A fitted model's guesses (not simulated directly).

ML-r2SCAN shifted to the HSE06 gap gives K3SeF (space group R3, No. 146) a long-wavelength Δn of 0.0126.
ML-r2SCAN+U shifted to the HSE06 gap predicts that MnTl6CuPd2Pt2F18 (space group P1, No. 1) has a long-wavelength Δn of 0.174.
ML-r2SCAN shifted to the HSE06 gap+SOC gives NTiNbO6 (space group P1, No. 1) a long-wavelength Δn of 0.213.
ML-r2SCAN shifted to the HSE06 gap gives YVGa4N2O7 (space group Ima2, No. 46) a long-wavelength Δn of 0.099.
ML-r2SCAN shifted to the HSE06 gap gives RbAg3O2 (space group Ibam) a long-wavelength Δn of 0.063.
ML-r2SCAN shifted to the HSE06 gap gives Rb2PuO2F4 (space group C2/m) a long-wavelength Δn of 0.178.
ML-r2SCAN+rVV10 shifted to the HSE06 gap predicts that Rb2Ca8As5N3 (space group P1, No. 1) has a long-wavelength Δn of 0.230.
ML-r2SCAN shifted to the HSE06 gap+SOC gives KNa2BiCl6 (space group P212121, No. 19) a long-wavelength Δn of 0.0127.
ML-r2SCAN+rVV10 shifted to the HSE06 gap gives Be4AsPI2 (space group I-42m, No. 121) a long-wavelength Δn of 0.027.
ML-r2SCAN+rVV10 shifted to the HSE06 gap predicts that Ba2TmCl7 (space group Pnnm) has a long-wavelength Δn of 0.0164.
ML-r2SCAN+rVV10 shifted to the HSE06 gap gives Sr3PN (space group Pnma) a long-wavelength Δn of 0.0249.
ML-r2SCAN+rVV10 shifted to the HSE06 gap gives C12F10Cl2NKO5 (space group P-1, No. 2) a long-wavelength Δn of 0.39.
ML-r2SCAN shifted to the HSE06 gap predicts that barite-type KClO4 has a long-wavelength Δn of 0.0065.
ML-r2SCAN shifted to the HSE06 gap predicts that Sn4(C2O4)(TaO4)2 (space group P21/c, No. 14) has a long-wavelength Δn of 0.142.
ML-r2SCAN shifted to the HSE06 gap+SOC predicts that PbAsO2Cl (space group P212121, No. 19) has a long-wavelength Δn of 0.046.
ML-r2SCAN+rVV10 shifted to the HSE06 gap gives C6H14Mn2S2O10P2 (space group P212121, No. 19) a long-wavelength Δn of 0.0218.
ML-r2SCAN+U shifted to the HSE06 gap predicts that Mg2GeMoO6 (space group P1, No. 1) has a long-wavelength Δn of 0.091.
ML-r2SCAN shifted to the HSE06 gap predicts that Be2Ti3O8 (space group P63mc, No. 186) has a long-wavelength Δn of 0.194.
ML-r2SCAN+U shifted to the HSE06 gap gives Sr3Th2(CO3)5Cl2 (space group C2/m, No. 12) a long-wavelength Δn of 0.119.
ML-r2SCAN shifted to the HSE06 gap predicts that Ca3GdIrO6 (space group R-3c, No. 167) has a long-wavelength Δn of 0.120.
ML-r2SCAN shifted to the HSE06 gap predicts that NiSbAsO6 (space group P-31c, No. 163) has a long-wavelength Δn of 0.078.
ML-r2SCAN+rVV10 shifted to the HSE06 gap gives Ba4PbS5 (space group I4, No. 79) a long-wavelength Δn of 0.0209.
ML-r2SCAN+U shifted to the HSE06 gap predicts that Ca3Pa2Fe4TcSb6O24 (space group R3) has a long-wavelength Δn of 0.062.
ML-r2SCAN+rVV10 shifted to the HSE06 gap predicts that Sr2Be2GaGe5P5 (space group P3m1, No. 156) has a long-wavelength Δn of 0.192.